Crystal & Space group & Functional & Remark & Highest Γ-point phonon frequency [1/cm] \\
\hline
Li$_2$SnF$_6$ & P-31m & ML-r2SCAN+rVV10 & without LO-TO splitting & 592 \\
Al$_3$Os$_2$CO$_{12}$ & P-1 & ML-r2SCAN meta-GGA & without LO-TO splitting & 1121 \\
U$_2$Nb$_2$O$_{11}$ & Pnn2 & ML-HSE06 hybrid DFT & without LO-TO splitting & 981 \\
SrCdNbN$_3$ & Cc & ML-HSE06 hybrid DFT & without LO-TO splitting & 885 \\